Machine-learning estimates, not calculations

Formula	Symmetry	Case	Method	Result
beta-Ga2O3	C2/m	Ta atom occupying a Ga site paired with a V_Ga vacancy	ML-HSE06	binding energy for Ta_Ga(+2) + v_Ga(0) → Ta_Ga–v_Ga(+2) 0.72 eV
4H-SiC	-	nearest-neighbour pair of F on the C sublattice and Fe substituting for C	ML-predicted HSE06	binding energy associated with F_C(+1) + Fe_C(0) → F_C–Fe_C(+1) 1.42 eV
anatase (TiO2)	-	Cu interstitial directly beside the Mg-on-Ti substitution	ML-HSE06	complex binding energy, Mg_Ti(-2) + Cu_i(+1) → Mg_Ti–Cu_i(-1) 0.41 eV
monoclinic HfO2	-	F_O substitution next to P on the O site	ML-estimated HSE06	binding energy with pair and constituents neutral 3.73 eV
corundum (Al2O3)	-	C_Al-Fe_Al pair	estimated HSE06	binding energy when E_F lies at mid-gap 1.1 eV
zinc-blende GaAs	-	complex of Al at a Ga site and a F atom at an interstitial site	surrogate HSE06	binding energy (positive if they attract) (Fermi level at mid-gap) 0.23 eV
InGaZnO4	P2/m	Si occupying one In site with Ge occupying one Ga site as its nearest neighbour, an ordered alloy	estimated HSE06	neutral complex dissociation energy -0.25 eV
diamond cubic Si	Fd-3m	one Cu atom in an interstitial position in the first coordination shell of one P atom in place of a host Si atom	ML-estimated HSE06	energy lowering upon pairing, P_Si(+1) + Cu_i(0) → P_Si–Cu_i(+1) 0.05 eV
wurtzite ZnO	-	Nb_Zn-H_i complex	surrogate HSE06	binding energy (positive if they attract) (between neutral defects) -0.33 eV
alpha-quartz SiO2	-	first-neighbour pair formed by the S_O substitutional defect and the P_Si substitutional defect	ML-predicted HSE06	binding energy (positive if they attract) (between neutral defects) 0.74 eV
HfZrO4	Pc	Ca replacing a Hf atom paired with Mg at a Zr site, an ordered alloy	estimated HSE06	binding energy with pair and constituents neutral 1.3 eV
wurtzite AlN	-	nearest-neighbor pair of Ti substituting for Al and substitutional Si on the N sublattice	ML-HSE06	binding energy associated with Si_N(+3) + Ti_Al(+1) → Si_N–Ti_Al(+4) -0.62 eV